Surrogate-model predictions

crystal; method; remark; work of separation [J/m²]
cubic PtSn2(111) with a marcasite-type CuSe2(001) overlayer; ML-r2SCAN+rVV10; -; 1.07
orthorhombic Ba5Sb4(201) with a D0a TaNi3(010) overlayer; ML-r2SCAN+rVV10; this method failed a lab check: work of separation; 2.38